Estimated by a model fitted to DFT

At the ML-hybrid DFT (HSE06) level, the Sr_Ga–N_As pair in zincblende GaAs (remark: shallow levels aren't counted) shows a (0/1−) acceptor level above the valence band of 0.11 eV.

According to ML-predicted hybrid DFT (HSE06), the Znᵢ–Ta_Zn pair in wurtzite ZnO (remark: shallow levels aren't counted) has a (4+/3+) transition level above the valence band of 1.3 eV.

According to estimated hybrid DFT (HSE06), diffusion of the I_O-V_O complex in zircon-type HfSiO₄ (I4₁/amd) (q=-1) has a migration barrier of 4.57 eV.

According to ML-hybrid DFT (HSE06), Sn on Ga's site next to interstitial Be in wurtzite GaN (P63mc) (remark: shallow levels aren't counted) has a (3+/1+) transition level above the valence band of 2.64 eV.

According to surrogate DFT (r2SCAN), interstitial Ti (Tiᵢ) diffusion in tetragonal ZrO₂ (P4₂/nmc) (q=+4) has a migration barrier of 2.43 eV.

According to ML-estimated hybrid DFT (HSE06), the Niᵢ–Ge_Ga pair in beta-Ga₂O₃ (remark: shallow levels aren't counted) has a (2+/1+) double donor level below the conduction band of 1.41 eV.

According to ML-estimated hybrid DFT (HSE06), the Niᵢ–C_Si pair in 3C-SiC (F4̄3m) (remark: shallow levels aren't counted) has a (1+/0) donor level above the valence band of 1.13 eV.

At the ML-estimated hybrid DFT (HSE06) level, the Clᵢ–P_Ga pair in CuAu-I ordered In₀.₅Ga₀.₅As (P4̄m2) (an ordered alloy) (remark: shallow levels aren't counted) shows a (1+/0) donor level above the valence band of 0.58 eV.

At the surrogate hybrid DFT (HSE06) level, Zn on Sn's site next to interstitial Co in alpha-SnO (P4/nmm) shows an E_bind (EF at the VBM, energy released on pairing) of 0.61 eV.

At the ML-estimated hybrid DFT (HSE06) level, Ge on C's site next to interstitial Cu in C (Fd-3m) (remark: shallow levels aren't counted) shows a (1+/0) donor level above the valence band of 3.33 eV.

At the estimated hybrid DFT (HSE06) level, the Sc_Hf–Li_Zr pair in monoclinic ordered Hf₀.₅Zr₀.₅O₂ (Pc) (an ordered alloy) shows an E_bind (neutral pair from neutral constituents, energy released on pairing) of 1.02 eV.

According to ML-estimated hybrid DFT (HSE06), the Beᵢ–C_O pair in sinoite (Si₂N₂O) (remark: shallow levels aren't counted) has a (1+/0) donor level above the valence band of 3.11 eV.

At the ML-predicted hybrid DFT (HSE06) level, the V_Hf–W_Hf pair in o-HfO₂ (Pca2₁) shows an E_bind (EF at the CBM, energy released on pairing) of -2.04 eV.

According to ML-hybrid DFT (HSE06), Ag on Ge's site next to interstitial vanadium (V, which isn't a vacancy) in diamond-cubic Ge (Fd-3m) has an E_bind (neutral pair from neutral constituents, energy released on pairing) of 1.93 eV.

At the ML-hybrid DFT (HSE06) level, the Ti_La–Fe_La pair in hexagonal La₂O₃ (P3̄m1) shows an E_bind (EF at the CBM, energy released on pairing) of 0.16 eV.

According to estimated hybrid DFT (HSE06), the Nᵢ–Crᵢ pair in alpha-quartz SiO₂ has an E_bind (EF at the CBM, energy released on pairing) of 0.48 eV.

According to estimated hybrid DFT (HSE06), the Ga_Sr–C_Sr pair in tetragonal SrTiO₃ (remark: shallow levels aren't counted) has a (1−/3−) transition level above the valence band of 3.2 eV.

At the ML-predicted hybrid DFT (HSE06) level, the Y_Al–Hf_Al pair in α-Al₂O₃ shows an E_bind ((Hf_Al-Y_Al)[1+] from Hf_Al[1+] + Y_Al[0], energy released on pairing) of 0.19 eV.

According to surrogate hybrid DFT (HSE06), the Nb_Ca–B_Ca pair in α-CaF₂ has an E_bind ((B_Ca-Nb_Ca)[1−] from B_Ca[1−] + Nb_Ca[0], energy released on pairing) of 1.5 eV.

According to ML-hybrid DFT (HSE06), the Sc_Zr–P_Si pair in tetragonal ZrSiO₄ (I4₁/amd) has an E_bind (EF at midgap, energy released on pairing) of 0.44 eV.

According to ML-estimated hybrid DFT (HSE06), interstitial Cu next to interstitial Ni in rhombohedral LaAlO3 (R-3c) (remark: shallow levels aren't counted) has a (1+/1−) transition level above the valence band of 4.88 eV.

According to estimated hybrid DFT (HSE06), Ga on Mo's site next to Zr on Mo's site in 2H-MoS2 (P63/mmc) (remark: shallow levels aren't counted) has a (1−/2−) double acceptor level above the valence band of 0.21 eV.

At the ML-hybrid DFT (HSE06) level, the Br_P–Be_Ga pair in zincblende GaP shows an E_bind (neutral pair from neutral constituents, energy released on pairing) of 2.44 eV.

At the estimated hybrid DFT (HSE06) level, Al on the B site next to Zn on the B site in cubic BAs shows an E_bind ((Al_B-Zn_B)[1+] from Al_B[0] + Zn_B[1+], energy released on pairing) of 0.02 eV.

At the ML-estimated DFT (r2SCAN) level, diffusion of the Hf_Ti-V_Ti complex in rocksalt TiN (Fm3̄m) shows a migration barrier of 4.36 eV.

According to ML-estimated hybrid DFT (HSE06), the Zr_Al–W_Al pair in 2H-AlN has an E_bind (neutral pair from neutral constituents, energy released on pairing) of 1.09 eV.

At the surrogate hybrid DFT (HSE06) level, the V_Ge–Mg_Ge pair in zincblende Si₀.₅Ge₀.₅ (an ordered alloy) shows an E_bind ((Mg_Ge-V_Ge)[3−] from Mg_Ge[2−] + V_Ge[1−], energy released on pairing) of 0.28 eV.

At the ML-hybrid DFT (HSE06) level, the V_Si–La_Si pair in beta-Si₃N₄ shows an E_bind ((La_Si-V_Si)[1+] from La_Si[1+] + V_Si[0], energy released on pairing) of 3.58 eV.

At the ML-estimated hybrid DFT (HSE06) level, the Hᵢ–Cᵢ pair in sphalerite ZnTe (remark: shallow levels aren't counted) shows a (1+/1−) transition level above the valence band of 0.97 eV.

According to ML-estimated hybrid DFT (HSE06), K on Sc's site next to Na on Sc's site in cubic Sc2O3 (Ia-3) (remark: shallow levels aren't counted) has a (1+/0) donor level above the valence band of 0.58 eV.

At the estimated DFT (r2SCAN) level, interstitial Zr (Zrᵢ) diffusion in zincblende CdTe (F4̄3m) (q=+2) shows a migration barrier of 1.18 eV.